Approximate values: calculated results with some random noise added.

The entry for the interface of KTaO3 with LaAl0.25Sc0.75O3, coherently strained to (001)-oriented KTaO3 records the approximate dielectric-dependent hybrid + spin-orbit coupling barrier height for holes going from KTaO3 to LaAl0.25Sc0.75O3 as about -0.33 eV.
For the interface of ZnSe with Zn0.4375Mg0.5625S0.9375Te0.0625, coherently strained to (001)-oriented ZnSe, approximate HSE06 + spin-orbit coupling gives the barrier height for holes going from ZnSe to Zn0.4375Mg0.5625S0.9375Te0.0625 as about 0.45 eV.
The barrier height for holes going from InAs0.8125P0.1875 to InAs that approximate HSE06 + spin-orbit coupling assigns to the interface of InAsP (P content 18.75%) with InAs, coherently strained to (110)-oriented GaSb is -0.1 eV.
For a system consisting of the interface of BiInO3 with La0.5Bi0.5ScO3, coherently strained to (001)-oriented BiInO3, the approximate dielectric-dependent hybrid + spin-orbit coupling barrier height for holes going from BiInO3 to La0.5Bi0.5ScO3 is 0.26 eV.
For the interface of AlGaAs (Al content 81.25%) with InGaAs (In content 6.25%), coherently strained to (001)-oriented Al0.75Ga0.25As, the barrier height for holes going from Al0.8125Ga0.1875As to In0.0625Ga0.9375As expected from approximate HSE06 + spin-orbit coupling is -0.43 eV.
